Estimates for ideal, clean interfaces

Formula; Functional; Remark; Result
SiTe2(10-10) (P-3m1)/CuAu3(110) (Pm-3m) stack; ML-estimated r2SCAN+rVV10; -; work of separation per unit area 1.24 J m-2
Sn(110) (I4_1/amd)/Ca2Pt3O8(0001) (R-3m) stack; ML-estimated r2SCAN+rVV10; this method failed a lab check: work of separation; work of separation per unit area 1.14 J m-2
film of Cd(0001) on CaMoO4(001) (scheelite structure); ML-estimated r2SCAN+rVV10; this method failed a lab check: a work of adhesion's change between two substrates; interface separation energy 0.38 J m-2
Ti3O(0001) (P-31c)/Ta2Te3(20-1) (C2/m) stack; ML-estimated r2SCAN+rVV10; -; work of separation per unit area 1.98 J m-2
LiPb(10-11) (R-3m)/B(01-12) (R-3m) stack; ML-estimated r2SCAN+rVV10; this method failed a lab check: work of separation; work of separation per unit area 2.38 J m-2
Ni3C(10-14) (R-3c)/LaZn5(11-21) (P6/mmm) stack; ML-estimated r2SCAN+rVV10; -; work of separation per unit area 3.58 J m-2
Te2SO7(010) (Pmn2_1)/CaBr2(110) (Pnnm) stack; ML-estimated r2SCAN+rVV10; -; work of separation per unit area 0.29 J m-2
Mo3Te4(10-11) (R-3)/Mo3Ge(110) (Pm-3n) stack; ML-estimated r2SCAN+rVV10; -; work of separation per unit area 2.59 J m-2
Nb3Si2(111) (P4/mbm)/Cu2SnTe3(121) (Imm2) stack; ML-estimated r2SCAN+rVV10; -; work of separation per unit area 2.75 J m-2
LaSn3(110) (Pm-3m)/YB4(001) (P4/mbm) stack; ML-estimated r2SCAN+rVV10; -; work of separation per unit area 2.52 J m-2
Al(111) (Fm-3m)/MnTiO3(0001) (R-3) stack; ML-estimated r2SCAN+rVV10; this method failed a lab check: work of separation; work of separation per unit area 1.98 J m-2
MgAu(110) (Pm-3m)/KHoS2(10-14) (R-3m) stack; ML-estimated r2SCAN+rVV10; this method failed a lab check: work of separation; work of separation per unit area 0.82 J m-2
InTe(100) (Fm-3m)/Na3OCl(100) (Pm-3m) stack; ML-estimated r2SCAN+rVV10; this method failed a lab check: work of separation; work of separation per unit area 1.28 J m-2
P63/mmc Ru2B3(10-12) on P-3m1 TiS2(0001); ML-estimated r2SCAN+rVV10; this method failed a lab check: work of separation; work of separation per unit area 1.39 J m-2
RbF(100) (Fm-3m)/LiC(011) (Immm) stack; ML-estimated r2SCAN+rVV10; -; work of separation per unit area 0.35 J m-2
Co2B(101) (I4/mcm)/TmAu(100) (Pm-3m) stack; ML-estimated r2SCAN+rVV10; -; work of separation per unit area 3.76 J m-2
Pnma SrRuO3(010) on P21/c NdS2(100); ML-estimated r2SCAN+rVV10; this method failed a lab check: work of separation; work of separation per unit area 2.51 J m-2
I4/mmm MoSi2(001) on Fm-3m La(111); ML-estimated r2SCAN+rVV10; -; work of separation per unit area 3.37 J m-2
HfO2(001) (P4_2/nmc)/Si2N2O(110) (Cmc2_1) stack; ML-estimated r2SCAN+rVV10; -; work of separation per unit area 2.79 J m-2
film of Sr(111) on MoB(110) (α-MoB structure); ML-estimated r2SCAN+rVV10; this method has passed no lab check, and failed one on pairs that react; interface separation energy 2.12 J m-2
ZrH2(101) (I4/mmm)/AuSn4(010) (Ccce) stack; ML-estimated r2SCAN+rVV10; -; work of separation per unit area 1.37 J m-2
ThP(100) (Fm-3m)/HoHg(100) (Pm-3m) stack; ML-estimated r2SCAN+rVV10; -; work of separation per unit area 2.02 J m-2
P42/ncm AuI(001) on I4/mcm Ba3TiS5(001); ML-estimated r2SCAN+rVV10; -; work of separation per unit area 0.39 J m-2
Pt2Ge3(001) (Pnma)/ThO2(111) (Fm-3m) stack; ML-estimated r2SCAN+rVV10; this method failed a lab check: work of separation; work of separation per unit area 0.98 J m-2